intermetallic Zr2Cd3 (I4/mmm, no. 139) | ML-DFT (r2SCAN) | bulk modulus 84 GPa
intermetallic MnMg3(110) (P4/nmm, no. 129) | ML-DFT (r2SCAN) | workfunction 3.8 eV
film of fcc Pt(110) on stannite Ag2ZnSnS4(110) | ML-r2SCAN+rVV10 (remark: this method failed a lab check) | work per unit area to separate the interface into two free surfaces 2.2 J m⁻²
PbZr0.75Hf0.25O3/BaZrO3 heterojunction, strained to KTaO3 (001) | an ML model of a dielectric-dependent hybrid + SOC (remark: this method failed a lab check) | conduction band offset of the second layer with respect to the first layer 1.1 eV
ZnGdB5O10 (P2_1/c, no. 14) | ML-DFT (r2SCAN) | effective hole mass 12 m₀
tantalum molybdenum selenide Ta5MoSe4 (Cmmm, no. 65), (010) face | ML-DFT-LDA | γ_surf 0.3 J m⁻²
Mg (Im-3m, no. 229), dilute solid solution of silicon | ML-DFT (r2SCAN) | solution energy relative to the elemental solute 0.1 eV
YAg2InO4 (P-3m1), Ag on In's site | ML-hybrid DFT (HSE06) (remark: further charges may be stable) | ε(+1/0) − Ev 0.1 eV